Approximate values from a learned model for real and hypothetical materials.

At the ML-r2SCAN+rVV10 level, amorphous hafnium phosphorus gallium tin oxide (Hf0.41P0.28Ga0.19Sn0.12O2.045) (remark: a learned potential made the glass) shows a formation energy relative to the pure elements of -2.83 eV per atom. At the ML-r2SCAN+rVV10 level, Nb(110) on MgF2(110) (remark: this method failed a lab check) shows a separation work of 0.81 J/m^2. At the ML-r2SCAN+rVV10 level, BaSe in P-3m1 shows a shear modulus μ of 22.3 GPa. At the ML-DFT-r2SCAN level, one nickel and one aluminum atom with their lattice sites swapped in Al3NiY4 in P4/mmm (charge: 0) shows a formation energy of a close antisite pair of 0.67 eV. At the ML-HSE06 + spin-orbit coupling level, Zn0.6875Cd0.3125Se/ZnS0.375Se0.625 on a (001) GaAs substrate (remark: this method failed a lab check) shows a VBO (Zn0.6875Cd0.3125Se − ZnS0.375Se0.625) of 0.21 eV. According to ML-r2SCAN+rVV10 and PBEsol, Na7Tl7Ga16AgTe32Au in I422 has a static dielectric constant κ of 25.8. At the ML-r2SCAN+rVV10 level, Sc2O2BrCl in P4/nmm (temperature: 300) shows an isotopically pure average lattice thermal conductivity at room temperature (r2SCAN, BTE) of 7.3 W m⁻¹ K⁻¹. According to ML-r2SCAN+rVV10, CaH2(001) with an Al(100) overlayer (remark: this method failed a lab check) has an ideal work of separation (W_sep) of 0.92 J/m^2. At the ML-DFT-r2SCAN level, CaSO3 in Pnma shows a shear modulus μ of 37.1 GPa. At the ML-DFT-r2SCAN level, Ag3SbS4 in I-42m (remark: without LO-TO splitting) shows a highest-frequency Γ mode without LO–TO splitting of 340 cm⁻¹. At the ML-r2SCAN+rVV10 with HSE06 band edges level, Sn(100) deposited on MgMoN2(10-10), coincidence cell 2 (remark: this method failed a lab check) shows an n-type Schottky barrier of 1.41 eV. According to ML-r2SCAN+D3, amorphous S-Te-Ge-Ga-Si (31 at.% Te, 19 at.% Ge, 10 at.% Ga and 6 at.% Si, balance S) (remark: a learned potential made the glass) has an energy of formation (E_form) of -0.27 eV per atom. According to ML-r2SCAN+rVV10, LaO2H2I in Pbcm has a bulk modulus B of 41.7 GPa. At the ML-DFT-r2SCAN level, TaFeB in P-62m shows a Drude plasma energy ħΩ_p of 2.49 eV. According to ML-r2SCAN+rVV10, amorphous bismuth titanium tantalum oxide (Bi0.62Ti0.22Ta0.16O1.77) (remark: a learned potential made the glass) has a formation energy relative to the pure elements of -2.16 eV per atom. At the ML-DFT-HSE06 level, Tl2NiS4 in C2/m shows an estimated Eg of 0.99 eV. According to ML-DFT-r2SCAN, the (110) surface of SrPr2Te2F4 in I4/mmm has a surface energy σ of 0.57 J/m^2. According to ML-r2SCAN+rVV10, AuPr2Ce2Cl3 in P-3m1 has a formation energy of -1.65 eV per atom. At the ML-DFT-r2SCAN level, DyFe8B7O24 in R3m (remark: without LO-TO splitting) shows a highest-frequency Γ mode without LO–TO splitting of 1314 cm⁻¹. According to ML-DFT-r2SCAN, a largely disordered TaY electrode on a-HfSiO4, interfacial oxygen 7 nm⁻² (remark: a learned potential made the glass) has an unrelaxed interfacial separation energy per unit area of 2.61 J/m^2. According to ML-DFT-PBEsol, Cd4Cu9Sr in R3m has a resistivity ρ at 300 K of 12.4 μΩ-cm. According to ML-DFT-r2SCAN, amorphous hafnium lanthanum titanium oxide (Hf0.64La0.18Ti0.18O1.91) (remark: a learned potential made the glass) has a DC dielectric constant of 21.5. According to ML-DFT-r2SCAN, ReK2RbCs2O6 in C2/m has an effective mass of holes of 8.3 m0. At the ML-DFT-r2SCAN level, Ru and Mg on each other's sites in Y4MgRu3 in P4/mmm (charge: 0) shows a formation energy of a close antisite pair of 1.15 eV. According to an ML model of a dielectric-dependent hybrid + spin-orbit coupling, CaTiO3/Sr0.5Ca0.5TiO3 on a (001) KTaO3 substrate (remark: this method failed a lab check) has a VBO (CaTiO3 − Sr0.5Ca0.5TiO3) of -0.09 eV. At the ML-r2SCAN+rVV10 level, TlLiRbCl3 in P2_1/m shows an effective mass of holes of 3.9 m0. According to ML-r2SCAN+rVV10, Rh(111) on Li2O(110) (remark: this method failed a lab check) has a separation work of 1.29 J/m^2. According to ML-DFT-r2SCAN, InAgSeS in I2_12_12_1 has an optical dielectric constant of 7.38. At the ML-r2SCAN and r2SCAN+rVV10 level, Cs2S3 in P6_3/mmc shows an optical dielectric constant of 3.51. According to ML-r2SCAN+U, Na2UP2O8 in P-3 has a bulk modulus B of 66 GPa. At the ML-r2SCAN+rVV10 level, YSF(10-10) with a NaCl(100) overlayer, coincidence cell 2 (remark: this method failed a lab check) shows an ideal work of separation (W_sep) of 0.30 J/m^2. At the ML-r2SCAN+rVV10 with HSE06 band edges level, P4/mmm FePt(100) on Pmn21 Te2SO7(110) (remark: this method failed a lab check) shows an n-type Schottky barrier of 2.32 eV.